Neither calculated nor measured, every value below is a machine-learned model's estimate of what the named method would find. Some random noise has been added.

If you need the E_b (neutral defects, positive = bound) for C on O's site next to interstitial Sc in rutile GeO2 (P42/mnm), ML-predicted DFT-HSE06 gives 2.96 eV.
For the binding energy (positive if they attract) (between neutral defects) for Br on Sb's site next to interstitial Hf in zinc-blende GaSb (F-43m), the ML-predicted DFT-HSE06 value is 1.18 eV.
We consider the Znᵢ–H_As pair in cubic BAs, for which the ML-predicted DFT-HSE06 binding energy E_b (positive = bound) for neutral defects is about 4.3 eV.
The ML-predicted DFT-HSE06 prediction for the pair binding energy for neutral defects (positive = bound) of a complex of O replacing Se and the N interstitial in zinc blende ZnSe (F-43m) is about 1.1 eV.
With ML-predicted DFT-HSE06, the binding energy (energy released when two neutral defects form a neutral pair) for a defect pair in single-layer molybdenum diselenide with an extra Co atom on the monolayer next to Br substituting for Se is about 1.7 eV.
In the ML-predicted DFT-HSE06 description of the fluorine-selenium pair (F_O–Se_O) in alpha-Al₂O₃, the complex binding energy for neutral defects (positive means attraction) is about 0.2 eV.
Q: What is the ML-predicted DFT-HSE06 complex binding energy (neutral defects, positive = bound) for the vacancy-titanium pair (Va_Se–Ti_Zn) in zinc-blende ZnSe (F-43m)? A: about 0.92 eV.
In the ML-predicted DFT-HSE06 description of a defect pair of a substitutional P impurity at the S site and N at an interstitial site (P_S–N_i) in 2H-molybdenum(IV) sulfide, the binding energy (neutral defects, positive means attraction) is 2.1 eV.
The complex binding energy (> 0 is attractive) for neutral pair from neutral constituents obtained with ML-predicted DFT-HSE06 for Si on In's site next to interstitial Cl in zinc-blende InP (F-43m) is about 0.7 eV.
Using ML-predicted DFT-HSE06, we find that the binding energy (positive if they attract) (between neutral defects) for a vacancy of Te next to Cu on Cd's site in zinc-blende CdTe (F-43m) is about 1.50 eV.
As for Re_Al–Se_O in rhombohedral perovskite lanthanum aluminate, the binding energy (positive if they attract) (between neutral defects) with ML-predicted DFT-HSE06 comes out at 0.9 eV.
The ML-predicted DFT-HSE06 prediction for the binding energy of the complex for neutral pair from neutral constituents (positive means attraction) of a platinum dopant on a tin site complexed with a sulfur dopant on an oxygen site (PtSn–SO) in rutile SnO2 (P42/mnm) is 0.9 eV.
For S on O's site next to interstitial Li in theta-Al2O3 (C2/m), we find the ML-predicted DFT-HSE06 binding energy (neutral defects, positive = bound) to be about 0.0 eV.
In the case of a complex of selenium at the oxygen position and phosphorus at the nitrogen position in sinoite (Si<sub>2</sub>N<sub>2</sub>O), the E<sub>b</sub> (neutral pair from neutral constituents, positive if bound) from ML-predicted DFT-HSE06 is about 0.93 eV.
Modelling a Sc–Li defect pair (Sc_i–Li_i) in corundum (aluminum(III) oxide) with ML-predicted DFT-HSE06, one finds that the binding energy of the complex (isolated defects minus complex) for neutral pair from neutral constituents is -0.9 eV.
Checked the ML-predicted DFT-HSE06 E_bind for neutral defects (positive means attraction) for La on Sc's site next to P on O's site in cubic Sc2O3 (Ia-3) and got 0.2 eV.
